Rough figures, taken from calculations and perturbed at random.

The approximate r²SCAN+rVV10 with HSE06 band edges Ev(BiBrTe) - Ev(SrFI) for SrFI on BiBrTe (remark: this method failed a lab check: barrier for holes) is 1.15 eV.
For BiITe on MoSe2 (remark: this method failed a lab check: barrier for holes), approximate r²SCAN+rVV10 with HSE06 band edges gives the Ev(MoSe2) - Ev(BiITe) as 0.2 eV.
Turning to a platinum diselenide/SnSb2Te4 heterobilayer (remark: this method failed a lab check: barrier for holes), the approximate r²SCAN+rVV10 with HSE06 band edges Ev(SnSb2Te4) - Ev(PtSe2) amounts to about 0.64 eV.
Evaluating the Ev(HfS3) - Ev(BN) for a boron nitride/hafnium trisulfide heterobilayer (remark: this method failed a lab check: barrier for holes) with approximate r²SCAN+rVV10 with HSE06 band edges gives about -0.03 eV.
What does approximate r²SCAN+rVV10 with HSE06 band edges give for the Ev(BiTeI) - Ev(WSe2) of WSe2 on BiTeI (remark: this method failed a lab check: barrier for holes)? -0.84 eV.
Checked the approximate r²SCAN+rVV10 with HSE06 band edges Ev(HfSe2) - Ev(ZrSeS) for a ZrSeS/hafnium diselenide heterobilayer (remark: this method failed a lab check: barrier for holes) and got 0.01 eV.
Density functional theory with approximate r²SCAN+rVV10 with HSE06 band edges puts the Ev(phosphorene) - Ev(LaOI) for a lanthanum oxyiodide/phosphorene heterobilayer (remark: this method failed a lab check: barrier for holes) at 1.82 eV.
With the approximate r²SCAN+rVV10 with HSE06 band edges functional, the Ev(ZrSe2) - Ev(MoSeS) for MoSeS on ZrSe2 (remark: this method failed a lab check: barrier for holes) works out to about 1.07 eV.
As for a WSTe/PtSSe heterobilayer (remark: this method failed a lab check: barrier for holes), the Ev(PtSSe) - Ev(WSTe) with approximate r²SCAN+rVV10 with HSE06 band edges comes out at -1.3 eV.
